All results below come from a machine-learned surrogate that estimates what the named method would give; none is a calculation or measurement. Some random noise has been added.

Evaluating the relaxed separation work for TiAl(101) deposited over 8.8e14 atoms/cm² of O on Pd-ended delafossite-type PdCoO2(0001) (remark: not checked against measurements) with surrogate r2SCAN gives 3.2 J/m2.
Using surrogate r2SCAN, we find that the relaxed work of separation for the interface between V(110) and Y2O3(110) (bixbyite structure) containing N at an areal density of 12.6 nm^-2 (remark: not checked against measurements) is about 1.04 J/m².
For the relaxed separation work (lower of the values for leaving the impurity on the film or on the substrate) for the Ag(001)/SiO2(0001) (quartz structure) interface after the addition of H at a coverage of 3/4 ML (remark: not checked against measurements), the surrogate r2SCAN value is about 0.2 J/m2.
We report the surrogate r2SCAN+rVV10 relaxed separation work for the interface between Al(111) and MgB-ended MgB2(10-14) (aluminium diboride structure) containing 10.7 F atoms per square nanometre (remark: this method has passed no lab check, and failed one on pairs that react) as 0.93 J/m².
Turning to an overlayer of Co(0001) on TaN(110) (rock salt structure) with 0.15 ML of Mg at the buried interface (remark: not checked against measurements), the surrogate r2SCAN relaxed separation energy per unit area amounts to about 3.5 J/m2.
The predicted interfacial work of separation (both surfaces relaxed, impurity retained by the one that binds it more strongly) for the Nb(110)/Ta2C(0001) (anti-CdI2 structure) junction incorporating a sheet density of 8.4e14 Si atoms per cm² (remark: this method has passed no lab check, and failed one on pairs that react), using surrogate r2SCAN+rVV10, is 3.89 J/m2.
